Crystal & Symmetry & Functional & Reflectance (550 nm) [%] \\
\hline
monoclinic Sr$_5$AgAl & C2/c & ML-DFT-r2SCAN & 60 \\
orthorhombic TaPd$_{12}$Hf$_3$ & Pmmm & ML-DFT-r2SCAN & 60 \\
Sc3Cd2Si4Bi5As2 & P1 & ML-r2SCAN+rVV10 & 53 \\
orthorhombic CeY$_3$B$_{16}$P$_8$ & Pmmm & ML-DFT-r2SCAN & 39 \\